These calculated values have been blurred a little, so none is exact

approximate HSE06 predicts that S occupying one N site immediately neighbouring an empty Ga lattice site in wurtzite GaN (remark: S_N–v_Ga can rearrange into a lower defect) has a fixed-charge binding energy for S_N(+1) + v_Ga(-2) → S_N–v_Ga(-1) of 2.7 eV.
approximate HSE06 predicts that a vacancy on the O sublattice immediately neighbouring substitutional Mg on the Si site in α-quartz SiO2 (remark: the host may rearrange around Mg_Si–v_O(+2); a lower state of Mg_Si–v_O(+2) may be missing; Mg_Si–v_O(+2) may not be converged) has a transition level above valence band (+2/+1) of 0.63 eV.
approximate HSE06 gives a single O interstitial immediately neighbouring the Ti_Si substitutional defect in 4H-SiC (P63mc) a binding energy for all-neutral constituents of 1.1 eV.
approximate r2SCAN predicts that N_O–V_O pair [-1] in ZrO2 (P21/c) (monoclinic) has a migration barrier (along [0 1 0]) of 2.46 eV.